Calculated results with some random noise added

orthorhombic N2OSi2, Pt diffusing interstitially, neutral charge state; approximate r2SCAN meta-GGA; E_mig along [0 0 1] 0.37 eV
beta-Ga2O3 in C2/m, No. 12, V_Ga-H_i associate; approximate HSE06 hybrid DFT (remark: v_Ga–H_i(+2) can rearrange into a lower defect; the host may rearrange around v_Ga–H_i(+2); the host may rearrange around v_Ga–H_i(+1); v_Ga–H_i can rearrange into a lower defect); (+/2+) defect level above the top of the valence band 0.88 eV
rocksalt NTi, migration of the P_N–V_N pair; approximate r2SCAN meta-GGA; migration barrier for 3D diffusion 3.41 eV
ZnTe in F-43m, N on Te's site next to interstitial H; approximate HSE06 hybrid DFT; complex binding energy (neutral defects, positive if bound) 3.7 eV